Surrogate-model predictions

Mo₃B₂(201)/NbO(100) junction; surrogate r2SCAN+rVV10; work of separation per unit area: 4.29 J/m2
Fm-3m Pt(111) on I4/mcm W5Si3(110); surrogate r2SCAN+rVV10; work of separation per unit area: 5.17 J/m2
Ni₃C(011̄2)/hexagonal Co(101̄0) junction; surrogate r2SCAN+rVV10; work of separation per unit area: 3.67 J/m2
TaBO₄(100)/CuGaSe₂(101) junction; surrogate r2SCAN+rVV10; work of separation per unit area: 0.51 J/m2
P6/mmm NdGa2(10-12) on Fm-3m SrS(100); surrogate r2SCAN+rVV10 (remark: this method failed a lab check: work of separation); work of separation per unit area: 0.99 J/m2
SnO2-terminated BaSnO₃(001) (cubic perovskite structure) covered by Al(001); surrogate r2SCAN+rVV10 (remark: this method failed a lab check: a work of adhesion's change between two substrates); interface separation energy: 1.95 J/m2
Zr(0001) on ZnAl2O4(001) (spinel structure); surrogate r2SCAN+rVV10 (remark: this method failed a lab check: a work of adhesion's change between two substrates); interface separation energy: 2.02 J/m2
SrF₂(111) (fluorite structure) covered by Au(001); surrogate r2SCAN+rVV10 (remark: this method failed a lab check: a work of adhesion's change between two substrates); interface separation energy: 0.48 J/m2
Fm-3m HgPo(110) on P63/mcm Mn5Ge3(10-10); surrogate r2SCAN+rVV10; work of separation per unit area: 1.49 J/m2
BaNiO₃(101̄0)/Pb₂O₃(102̄) junction; surrogate r2SCAN+rVV10; work of separation per unit area: 0.66 J/m2
Cu₂GeTe₃(101)/RuAl(111) junction; surrogate r2SCAN+rVV10; work of separation per unit area: 3.41 J/m2
monoclinic Ga₂O₃(100)/Tb₂O₂Te(103) junction; surrogate r2SCAN+rVV10; work of separation per unit area: 0.97 J/m2
Ibam Ti6Ge5(010) on Pm-3m SrHg(100); surrogate r2SCAN+rVV10; work of separation per unit area: 1.94 J/m2
rhombohedral Al₂O₃(0001)/KHoS₂(0001) junction; surrogate r2SCAN+rVV10; work of separation per unit area: 0.79 J/m2
AuI(001)/Ca₃BiN(100) junction; surrogate r2SCAN+rVV10; work of separation per unit area: 0.59 J/m2
ZrSi₂(001) (C49 structure) covered by Mo(110); surrogate r2SCAN+rVV10 (remark: this method has passed no lab check, and failed one on pairs that react); interface separation energy: 4.02 J/m2
PtSb(101̄0)/Nb₅Se₄(110) junction; surrogate r2SCAN+rVV10; work of separation per unit area: 0.86 J/m2
Nb₂Se₃(101̄)/AlSb(110) junction; surrogate r2SCAN+rVV10 (remark: this method failed a lab check: work of separation); work of separation per unit area: 0.28 J/m2
FeNi(001)/RbI(100) junction; surrogate r2SCAN+rVV10 (remark: this method failed a lab check: work of separation); work of separation per unit area: 0.35 J/m2
Cr(110) on K-ended KMgF3(001) (cubic perovskite structure); surrogate r2SCAN+rVV10 (remark: this method failed a lab check: a work of adhesion's change between two substrates); interface separation energy: 0.27 J/m2
CaS(100)/Cu₂ZnGeTe₄(001) junction; surrogate r2SCAN+rVV10; work of separation per unit area: 0.53 J/m2
Cu₃NbSe₄(100)/ThOS(001) junction; surrogate r2SCAN+rVV10; work of separation per unit area: 0.84 J/m2
GeO₂(110) (rutile structure) covered by Na(110); surrogate r2SCAN+rVV10 (remark: this method failed a lab check: a work of adhesion's change between two substrates); interface separation energy: 1.54 J/m2
Ir(100)/ZrSiSe(001) junction; surrogate r2SCAN+rVV10; work of separation per unit area: 1.85 J/m2
Pm-3m FeNi3(111) on R-3m B(10-11); surrogate r2SCAN+rVV10 (remark: this method failed a lab check: work of separation); work of separation per unit area: 4.43 J/m2
ZrTe(101̄0)/Na(100) junction; surrogate r2SCAN+rVV10; work of separation per unit area: 0.66 J/m2
V₃B₄(110)/La₄O₄Se₃(100) junction; surrogate r2SCAN+rVV10 (remark: this method failed a lab check: work of separation); work of separation per unit area: 1.62 J/m2
hexagonal La(0001)/Ca(100) junction; surrogate r2SCAN+rVV10; work of separation per unit area: 1.23 J/m2
I4/mmm In(110) on Pnnm Ti2Se(010); surrogate r2SCAN+rVV10; work of separation per unit area: 2.1 J/m2
Al(100)/CuGaSe₂(110) junction; surrogate r2SCAN+rVV10 (remark: this method failed a lab check: work of separation); work of separation per unit area: 0.93 J/m2
Ca₃WO₆(001)/LaOF(100) junction; surrogate r2SCAN+rVV10; work of separation per unit area: 1.11 J/m2
Ni₃P(110)/NiGe(101) junction; surrogate r2SCAN+rVV10; work of separation per unit area: 3.29 J/m2